Machine-learning estimates, not calculations

## tetragonal MnPd(110)/tetragonal Ba2ZrO4(001) interface
surrogate r²SCAN+rVV10 results
remark: this method failed a lab check: work of separation
work of separation: 1.03 J/m²

## hexagonal Sr(0001)/cubic CeO2(111) interface
surrogate r²SCAN+rVV10 results
remark: this method failed a lab check: work of separation
work of separation: 1.86 J/m²

## NaCl-type ThP(100)/tetragonal NbAs(001) interface
surrogate r²SCAN+rVV10 results
work of separation: 2.83 J/m²

## hexagonal WC(10-10)/L21 Co2FeSi(111) interface
surrogate r²SCAN+rVV10 results
work of separation: 5 J/m²

## trigonal Ti6O(0001)/hexagonal TaB2(0001) interface
surrogate r²SCAN+rVV10 results
work of separation: 7.94 J/m²

## ε-ZnO2H2(001)/α-B6O(10-11) interface
surrogate r²SCAN+rVV10 results
work of separation: 2.81 J/m²

## orthorhombic AuSn4(010)/chalcopyrite-type CuPN2(101) interface
surrogate r²SCAN+rVV10 results
remark: this method failed a lab check: work of separation
work of separation: 1.77 J/m²

## I4/mcm Hf2Ge(211) on P4/mmm BaNb7O9(001)
surrogate r²SCAN+rVV10 results
work of separation: 1.66 J/m²

## Li(110) on TiO2(001) (brookite structure)
surrogate r²SCAN+rVV10 results
remark: this method failed a lab check: a work of adhesion's change between two substrates
work of separation: 2.14 J/m²

## R-3m Y2C(10-14) on Pnma IrSi(011)
surrogate r²SCAN+rVV10 results
work of separation: 3.17 J/m²

## I-42d CuGaSe2(110) on F-43m SiGe(110)
surrogate r²SCAN+rVV10 results
work of separation: 1.86 J/m²

## hexagonal WN(10-12)/rhombohedral NaN3(01-12) interface
surrogate r²SCAN+rVV10 results
remark: this method failed a lab check: work of separation
work of separation: 2.28 J/m²